Estimates, from a fitted model

Columns: ML-estimated modulus of compression [GPa]; ML-estimated coefficient of thermal conductivity [W m⁻¹ K⁻¹]; ML-estimated enthalpy of formation [eV/atom]; ML-estimated volume per atom [Å³/atom]; ML-estimated melting point T_m [kelvin]
InAu | 80, 63, -0.25, 21.0, 760
ErFe4N | 160, 11.3, -0.41, 12.71, 1800
Sm3Y10Be15Ru4 | 80, 9.0, -0.23, 18.00, 1400
Nb2Ni4O13PV | 160, 2.66, -2.2, 10.75, 1700
Pbam BiPd2O5 | 140, 3.24, -0.77, 12.38, 1300
P6/mmm Cu2V | 150, 31.1, 0.06, 12.36, 1400
NdFeAsO0.63F0.37 | 90, 2.62, -2.0, 17.16, 1700
PrWO4 | 140, 2.95, -2.9, 13.38, 1900
Cs2SnF6 | 18, 1.68, -3.0, 19.76, 920
ErVS4 | 60, 2.24, -1.4, 21.6, 1500
RbAlSi2O6 | 55, 2.82, -3.1, 14.49, 1600
Cs2Pd0.95Au0.05Sb2 | 17, 0.57, -0.57, 39.2, 920
Bi(BrO3)3 | 33, 1.06, -0.20, 15.57, 590
Mo0.97Re0.03 | 270, 120, -0.01, 15.51, 2800
CuMnS2 | 71, 5.6, -0.63, 18.27, 1200
EuPd3B0.3072P0.0128 | 130, 15.6, -0.67, 16.85, 1500
TiMnH2SO7 | 62, 1.72, -2.0, 10.80, 950
Al0.32Ga0.68PO4 | 38, 3.05, -2.6, 12.86, 1200
Cd(CSb)2 | 40, 5.4, 0.54, 21.4, 920
Y3MgH11 | 67, 3.60, -0.54, 9.54, 1200
Al4GaC4 | 170, 11.1, -0.20, 11.61, 1900
Nb2N3 | 310, 13.0, -1.0, 10.44, 2200
Cmcm Ba0.94Cl0.06Te2O6 | 90, 1.78, -1.7, 14.45, 1300
Si2Ru | 200, 16.8, -0.50, 13.81, 1800